# Approximate values from a learned model

When YAgTl2Cl6 (P2_1/c, #14) is calculated with ML-r²SCAN+rVV10, the conduction-band effective mass is 0.90 m_e. When Ge2H10CdCl4N2 (P2_1/c, #14) is calculated with ML-r²SCAN+rVV10, the bulk modulus B0 is 20.3 GPa. When Al0.75Ga0.25As/In0.25Ga0.75As0.375P0.625 on InAs(001) is calculated with ML-HSE06+SOC (remark: this method failed a lab check), the valence band step from In0.25Ga0.75As0.375P0.625 to Al0.75Ga0.25As is -0.20 eV. When the (01-1) surface of NdCuW2O8 (P-1) is calculated with ML-r2SCAN (remark: 4f levels left out), the E_vac − E_VBM is 5.54 eV. When Mg2P3Sn (P2/m) is calculated with ML-r2SCAN, the predicted energy band gap is 0.00 eV. When the YF3(101)/As2Te3(201) heterojunction is calculated with ML-r²SCAN+rVV10 with HSE06 band edges, the valence band step from As2Te3 to YF3 is -5.75 eV. When a film of Ti(0001) on MgB7(011) is calculated with ML-r²SCAN+rVV10 (remark: this method failed a lab check), the W_sep is 4.77 J m-2. When Ra vacancy diffusion in Sn6Ra2O13 (C2/m, #12) (ion charge: 2, path: the easiest) is calculated with ML-HSE06 on a learned potential's paths, the Em is 2.62 eV. When V3Pt in contact with AlAs(110) is calculated with ML-r2SCAN, the interfacial energy is 1.15 J m-2. We ran ML-r2SCAN on the (001) surface of LaMgAl (Imma) and found that its vacuum work function is 3.00 eV. We ran ML-r²SCAN+rVV10 with HSE06 band edges on the Si3Ge(112) [diamond structure (110)]/BiSe2(100) heterojunction and found that its valence band step from BiSe2 to Si3Ge is 0.11 eV. When the (100) Sn2AlZr surface (P4/mmm, #123) is calculated with ML-r2SCAN, the surface energy γ is 0.63 J m-2. When Au(100)/1L-PtSe2 is calculated with ML-r²SCAN+rVV10, the ideal work of separation (unrelaxed) is 0.90 J m-2. We ran an ML model of the study of a defect (r²SCAN, against HSE06's band edges) on La on Ba's site in Ba9Hf2Mg3Sn2Se20 (C2/c) (remark: further charges may be stable) and found that its formation energy of the defect with the Fermi level at mid-gap, under growth conditions that favour it is -0.04 eV. When non-crystalline Ge–Se (26 at.% Ge and 74 at.% Se) is calculated with ML-r²SCAN+D3 (remark: a learned potential made the glass), the predicted bandgap energy with band tails omitted is 1.78 eV. When the Sr2NI(10-11)/CsICl2(01-12) heterojunction is calculated with ML-r²SCAN+rVV10 with HSE06 band edges, the valence band step from CsICl2 to Sr2NI is 1.68 eV. We ran an ML model of the study of adsorption in HSE06 (starting from r²SCAN's structures) on the (10-12) surface of TiVGeC (P-6m2) and found that its Ead of H using HSE06 is -0.82 eV. We ran ML-r2SCAN on a-W–Ir–Pt (53 at.% W, 34 at.% Ir and 13 at.% Pt) (remark: a learned potential made the glass) and found that its mass density (ρ) is 16.47 g/cm3. When non-crystalline Sb–Se–S (23 at.% Sb, 29 at.% Se and 48 at.% S) is calculated with ML-r²SCAN with HSE06's shift (remark: a learned potential made the glass; this method failed a lab check), the predicted optical band gap Eg from the Tauc plot is 1.46 eV. We ran ML-r²SCAN+rVV10 on Cr2B9P13 (Amm2, #38) (remark: without LO-TO splitting) and found that its ω_max(Γ) is 821 cm-1. We ran ML-r2SCAN on Ca3MgSi2O8 (P21/c) and found that its heat of formation is -3.27 eV atom⁻¹. We ran ML-r²SCAN+rVV10 with HSE06 band edges on the HgCdO2(11-1)/monoclinic Ga2O3(100) heterojunction and found that its valence band step from Ga2O3 to HgCdO2 is 1.28 eV. When ZnZrSb2 (Pmmn, #59) is calculated with ML-r2SCAN, the shear modulus G is 46.0 GPa. When In3CuCa4 (Pmm2, #25) is calculated with ML-r2SCAN, the plasma frequency ωp is 3.86 eV.